Machine-learning estimates, not calculations

formula  functional  remark  work of separation [J/m2]
hexagonal Pd<sub>2</sub>Si (11-21)/monoclinic SnNb<sub>2</sub>O<sub>6</sub> (100)  ML-predicted r²SCAN+rVV10  this method failed a lab check: work of separation  0.9